a-Si0.53Al0.47O1.77 / ML-r2SCAN+rVV10 (remark: a learned potential made the glass) / formation energy E_f: -3.03 eV per atom
a-In0.83Al0.09K0.08O1.42 / ML-r2SCAN+rVV10 (remark: a learned potential made the glass) / formation energy E_f: -1.92 eV per atom